# Machine-learning estimates for known or invented materials

At the ML-r2SCAN+rVV10 level, chromium selenide bromide (CrSeBr) (I41md, tetragonal) shows a site magnetic moment (max.) of 2.9 Bohr magnetons.